These calculated values have been blurred a little, so none is exact.

In approximate r2SCAN, the (0/-1) acceptor level above the valence band associated with O on F's site next to interstitial F in CaF2 (Fm-3m) is 2.72 eV.
The energy of segregation to the interface from within InP obtained with approximate r2SCAN for Si substituting for Al or In at the In₀.₅Al₀.₅As/InP(001) interface (0.72·10¹⁴ at./cm²) is 0.01 eV.
For the dopant segregation energy referenced to the bulk of Ga substituting for Si in atomic layer 2 of the interface between amorphous Ti₀.₅₀Si₀.₅₀ and Si (site 4, coordinated by 2 Ti and 4 Si, sample 1), approximate r2SCAN (VASP, relaxed) yields about -1.2 eV.
In the case of interstitial Ti (Tiᵢ) diffusion in rhombohedral lanthanum aluminum oxide (charge state +2) (remark: At the highest saddle the closed shell isn't the lowest electronic state; If the spin changes on the way, to 2 unpaired electrons, the barrier in r2SCAN could be as low as 0.64 eV; If the spin changes on the way, to 2 unpaired electrons, the barrier in HSE06 could be as low as 0.59 eV), the migration energy barrier along the [1 2 1̄] direction from approximate HSE06 is 0.88 eV.
According to approximate r2SCAN, the energy of segregation to the interface from within GaAs for an interstitial fluorine atom at the interface of In₀.₅Ga₀.₅P grown on (001)-oriented GaAs (1.56·10¹⁴ at./cm²) equals about -0.4 eV.
The approximate r2SCAN minimum energy found with respect to the nearest pair for charge +2 and defect–defect distance 5.68 Å for the S_Ge–Si_Ge center in Ge (germanium) is -0.17 eV.
For reference, the approximate HSE06 E_bind (neutral defects, isolated defects minus complex) for the Be_B–Mg_B center in h-boron nitride (remark: Be_B–Mg_B(0) has rearranged away from the named sites) is 1.8 eV.
Method: approximate HSE06; property: E_bind (EF = Ev + Eg/2, isolated defects minus complex); structure: the Hf_In–Sn_In center in bixbyite indium sesquioxide (Ia3̄); value: -0.30 eV.
We consider migration of the In_Zr–V_Zr pair in monoclinic zirconium oxide (charge state -5) (remark: The guest and the vacancy have formal charges of one sign, so they may repel, and be kept together only by the definition), for which the approximate r2SCAN 3D migration energy Em (upper bound) is 3.5 eV.
For AlInAs₂(112) [zincblende (110)]/WS₂(0001), the barrier height for holes going from AlInAs₂ to WS₂ at the approximate r2SCAN+rVV10 with HSE06 band edges level of theory is 0.32 eV.
In the case of NbP(103)/MgGeO₃(110) (remark: this method failed a lab check: work of separation), the W_sep from approximate r2SCAN+rVV10 is 0.6 J m-2.
Approximate r2SCAN puts the (0/-1) acceptor level above the valence band for the In_Zn–V_Zn center in ZnO (zinc monoxide) at 0.64 eV.
System: the Ga_Al–V_Al center in sapphire (aluminium oxide) (remark: Ga_Al–v_Al can rearrange into a lower defect); functional: approximate HSE06; (-2/-3) triple acceptor level above the valence band: 2.03 eV.
The approximate r2SCAN+rVV10 with HSE06 band edges functional places the barrier height for holes going from CsAgO to SrCaGe for CsAgO(101)/SrCaGe(101) at -2.86 eV.
